# Values estimated by a neural network for known or invented materials

According to ML-r²SCAN, monoclinic La3Pt4Zn7 (space group C2/m) has an ω_p of 3.49 eV. At the ML-r2SCAN with HSE06 band edges level, NbNi3 on N-terminated diamond(001) (remark: this method failed a lab check) shows an electron barrier height of 3.38 eV. At the ML-r²SCAN level, tetragonal PdCu3Au4(104) (space group P4/mmm) shows a r2SCAN E_ad(OH) of 0.32 eV. According to ML-r2SCAN+rVV10, orthorhombic ZrSi(010) on fcc Cu(111) (remark: this method failed a lab check) has a work of interfacial separation of 3.01 J/m^2. At the ML-r2SCAN+rVV10 with HSE06 band edges level, a trigonal SiO2(10-10)/hexagonal ScAlO3(10-10) heterostructure shows a VBM of the film relative to the substrate of -0.88 eV. According to ML-r²SCAN, orthorhombic CaCu6Sn6(011) (space group Immm) has a surface energy of 0.72 J/m^2. According to ML-r²SCAN, MgZn3S4 (space group R3c) has a shear modulus of 30.3 GPa. At the ML model of a learned potential level, melt-quenched amorphous Ge0.83Ti0.17O1.08N0.61 shows a density of 3.94 g cm⁻³. At the ML-r²SCAN level, monoclinic Hf2Sc3Zn2Ge6N15 (space group P21) shows a conduction-band effective mass of 0.76 m_e. At the ML-r2SCAN+rVV10 level, tetragonal Be2TeSe (space group I-42d) shows a bulk modulus K of 70 GPa. According to ML-r2SCAN+rVV10, rocksaline MgMoN2(10-12) on orthorhombic Ti9Se2(100), fit 3 (remark: this method failed a lab check) has a work of interfacial separation of 3.39 J/m^2. At the ML-r2SCAN+rVV10 level, C2/m TaAs2(10-1) on P21/m Bi2In4S9(001), fit 2 (remark: this method failed a lab check) shows a work of interfacial separation of 0.61 J/m^2.